{"formula": "Si4H6C8Cl6O9", "sg": "P-1", "xc": "ML-r2SCAN+rVV10", "electron effective mass [m_e]": 10.7}
{"formula": "Zr7N8", "sg": "R-3m", "xc": "ML-r²SCAN", "mean linear thermal expansion at 300 K [ppm/K]": 7.8}
{"formula": "WBa3N4", "sg": "Pnma", "xc": "ML-r²SCAN", "shear modulus [GPa]": 22.4}
{"formula": "glassy aluminum zirconium tantalum oxide (Zr/(Al+Zr+Ta) = 0.09, Ta/(Al+Zr+Ta) = 0.04)", "xc": "ML-r²SCAN", "remark": "a learned potential made the glass", "static dielectric constant": 10.2}
{"formula": "H23C16N5", "sg": "P2_1/c", "case": "at T = 300 K", "xc": "ML-r2SCAN+rVV10", "isotopically pure lattice thermal conductivity [W/(m K)]": 1.36}
{"formula": "glassy Ge–Si–Te–Se (29 at.% Ge, 9 at.% Si, 46 at.% Te and 16 at.% Se)", "xc": "ML-r2SCAN+D3", "remark": "a learned potential made the glass", "formation energy [eV/atom]": -0.02}
{"formula": "Mo2Ca2C (0001)", "sg": "P-3m1", "xc": "ML-RPBE", "adsorption energy of C by RPBE [eV]": 3.10}
{"formula": "β-AlGaO3/β-Al0.5In0.25Ga1.25O3 heterostructure, coherently strained to (001)-oriented β-Al0.75Ga1.25O3", "xc": "an ML model of a dielectric-dependent hybrid with spin–orbit coupling", "remark": "this method failed a lab check", "hole barrier from the first layer into the second [eV]": -0.22}
{"formula": "glassy SnWMgOx (Sn:W:Mg = 72:19:9)", "xc": "ML-r2SCAN+rVV10", "remark": "a learned potential made the glass", "density [g/cm³]": 6.40}
{"formula": "thallium(III) fluoride", "sg": "C2/c", "xc": "ML-HSE06", "electronic permittivity": 2.98}
{"formula": "Co4PdTi5", "sg": "P4/mmm", "xc": "ML-r²SCAN", "plasma frequency [eV]": 3.66}
{"formula": "CsPu(AsO4)2", "sg": "P-3", "case": "(10-10) surface", "xc": "ML-r2SCAN+U", "ionization potential [eV]": 7.47}
{"formula": "OsTcW2", "sg": "Fm-3m", "xc": "ML-revTPSS", "formation energy [eV/atom]": 0.12}
{"formula": "W4Mn4YBa7O24", "sg": "P-1", "case": "manganese-on-barium antisite defect, under the most favorable growth conditions for the defect", "xc": "ML-r2SCAN with HSE06 band edges", "remark": "further charges may be stable", "formation energy with Fermi level in mid gap [eV]": 1.65}
{"formula": "VTi/SiO2 stack", "xc": "ML-r²SCAN", "remark": "a learned potential made the glass", "unrelaxed work of separation [J/m²]": 3.17}
{"formula": "Mg4Sr2Ba3Po3Se6 (10-10)", "sg": "P6_3/mmc", "case": "from the bulk band edges", "xc": "ML-HSE06", "ionization potential [eV]": 4.38}
{"formula": "Nb4Na2O11", "sg": "Cc", "case": "fluorine replacing oxygen, under the most favorable growth conditions for the defect", "xc": "ML-r2SCAN with HSE06 band edges", "remark": "further charges may be stable", "formation energy with Fermi level in mid gap [eV]": -1.24}
{"formula": "P4/mmm TiAlN2(001) [rock salt (100)] on I-42d ZnSnAs2(100)", "xc": "ML-r2SCAN+rVV10", "remark": "this method failed a lab check", "work of separation [J/m²]": 1.38}
{"formula": "wurtzite-stannite copper zinc silicon selenide", "case": "germanium replacing silicon", "xc": "ML-HSE06", "remark": "further charges may be stable", "transition level above valence band (0/-1) [eV]": 1.47}
{"formula": "BaLu2O4", "sg": "Fd-3m", "xc": "ML-r²SCAN", "remark": "without LO-TO splitting", "highest zone-center phonon [cm-1]": 585}
{"formula": "GaAlCu2S4", "sg": "I-4", "xc": "ML-r2SCAN+rVV10", "remark": "without LO-TO splitting", "highest zone-center phonon [cm-1]": 437}
{"formula": "tricopper silicide", "sg": "Pnma", "case": "Si_Cu + Cu_Si antisite pair, charge: 0", "xc": "ML-r²SCAN", "energy to exchange two nearby atoms [eV]": 1.28}
{"formula": "Be6Rh8Eu3", "sg": "Cm", "xc": "ML-r²SCAN", "shear modulus [GPa]": 53}
{"formula": "BL RhICl", "xc": "ML-r2SCAN+rVV10", "remark": "this method failed a lab check", "work of separation [J/m²]": 0.254}
{"formula": "Pt2LiNa3O6 (201)", "sg": "C2/m", "xc": "an ML model of the study of adsorption in HSE06 (starting from r2SCAN+rVV10's structures)", "adsorption energy of O by HSE06 [eV]": 2.11}
{"formula": "NbRhTi2 (001)", "sg": "P4/mmm", "xc": "ML-RPBE", "adsorption energy of O by RPBE [eV]": -2.73}
{"formula": "Ag2BeCl4", "sg": "R-3m", "xc": "ML-r²SCAN", "bulk modulus [GPa]": 24.9}
{"formula": "AlAu4Pd3 (116)", "sg": "I4/mmm", "xc": "ML-r²SCAN", "surface energy [J/m2]": 1.21}
{"formula": "In0.4375Ga0.5625As0.4375Sb0.5625/In0.125Al0.5625Ga0.3125Sb on InAs(001)", "xc": "ML-HSE06 with spin–orbit coupling", "remark": "this method failed a lab check", "hole barrier from the first layer into the second [eV]": -0.02}
{"formula": "glassy In–W–Sb–S (10 at.% In, 9 at.% W, 15 at.% Sb and 66 at.% S)", "xc": "ML-r2SCAN+rVV10", "remark": "a learned potential made the glass", "density [g/cm³]": 4.05}
{"formula": "In0.5625Ga0.4375As0.625P0.375/CdSe0.4375S0.5625 heterostructure, coherently strained to (001)-oriented ZnTe", "xc": "ML-HSE06 with spin–orbit coupling", "remark": "this method failed a lab check", "electron barrier from the first layer into the second [eV]": 0.06}
{"formula": "SnMgNd2O6", "sg": "P2_1/c", "case": "neodymium vacancy diffusion, ion charge: 3, path: the easiest", "xc": "ML-r2SCAN+U on a learned potential's paths", "migration barrier [eV]": 3.32}